Rough figures, taken from calculations and perturbed at random.

The approximate HSE06 binding energy E_b for neutral defects (positive means attraction) for Ge incorporated on the Si sublattice next to a C self-interstitial (Ge_Si–C_i) in 4H-SiC (P63mc) is -0.35 eV.
Based on approximate r2SCAN, the interstitial energy in the silicon interior with respect to the main interface site for an interstitial O atom at the GaP-on-Si(001) interface (1.69×10¹⁴ cm⁻²) is estimated at about 0.17 eV.
Next is a cubic SrMnO3(111)/rhombohedral Ba3P2O8(0001) junction, where approximate r2SCAN+rVV10 with HSE06 band edges puts the electron barrier from Ba3P2O8 into SrMnO3 at about -5.03 eV.
Turning to Se incorporated on the As sublattice next to Te incorporated on the As sublattice (SeAs–TeAs) in ZB GaAs (remark: the host may rearrange around Se_As–Te_As(0); at or just beyond a band edge in HSE06), the approximate r2SCAN (+2/0) defect level above the top of the valence band amounts to 0.92 eV.
